Within ML-DFT-r2SCAN, tetragonal As4Pd4Ta5 (space group I4/m, No. 87) is found to have a vibrational free energy (50 K) of 27 meV/atom. Within ML-r²SCAN+rVV10, orthorhombic AgBi2CuSe4 (space group Pmn2_1, No. 31) is found to have a vibrational free energy (50 K) of 18 meV/atom. trigonal AlF5Ni (space group P3m1, No. 156) was studied in ML-r²SCAN+U, where its vibrational free energy (50 K) equals 64 meV/atom. Within ML-DFT-r2SCAN, hexagonal In3Zr4 (space group P6/mmm, No. 191) is found to have a vibrational free energy (50 K) of 25 meV/atom. Within ML-DFT-r2SCAN, tetragonal GaIr2SbZr2 (space group I-42d, No. 122) is found to have a vibrational free energy (50 K) of 29 meV/atom. cubic cesium manganese trifluoride (space group Pm-3m, No. 221) was studied in ML-r²SCAN+U, where its vibrational free energy (50 K) equals 35 meV/atom. monoclinic H10Np14O6U (space group C2/m, No. 12) was studied in ML-r²SCAN+rVV10, where its vibrational free energy (50 K) equals 75 meV/atom. Within ML-DFT-r2SCAN, delafossite-type CuN2Nb is found to have a vibrational free energy (50 K) of 62 meV/atom. Within ML-DFT-r2SCAN, tetragonal magnesium selenite (space group I4/mmm, No. 139) is found to have a vibrational free energy (50 K) of 70 meV/atom. tetragonal rubidium niobate (space group P4_2/m, No. 84) was studied in ML-DFT-r2SCAN, where its vibrational free energy (50 K) equals 58 meV/atom. Within ML-r²SCAN+U, cubic F6InK2 (space group Fm-3m, No. 225) is found to have a vibrational free energy (50 K) of 35 meV/atom. Ba2SiSe4 (space group P3121) was studied in ML-r²SCAN+rVV10, where its vibrational free energy (50 K) equals 26 meV/atom. Within ML-DFT-r2SCAN, K12Ga2Pd3Se16 (space group P1) is found to have a vibrational free energy (50 K) of 21 meV/atom. orthorhombic InSe14Sn7Y8 (space group Imm2, No. 44) was studied in ML-r²SCAN+rVV10, where its vibrational free energy (50 K) equals 21 meV/atom. Within ML-DFT-r2SCAN, cubic Au2BiLa (space group Fm-3m, No. 225) is found to have a vibrational free energy (50 K) of 10 meV/atom. Within ML-r²SCAN+rVV10, rhombohedral CdGaSbTe (space group R3m, No. 160) is found to have a vibrational free energy (50 K) of 21 meV/atom.